Machine-learning estimates for real and hypothetical materials:

Formula; Symmetry; Functional; Remark; Highest phonon wavenumber at q = 0 (without LO–TO splitting) [cm-1]
TaAlGe3O10; R32; ML-r2SCANh; without LO-TO splitting; 999